Output of a DFT surrogate for known or invented materials:

ML-r2SCAN+U gives CuGd3H6O10Ti8 [P-1, triclinic] a magnetic moment per atom of 0.00 Bohr magnetons per atom.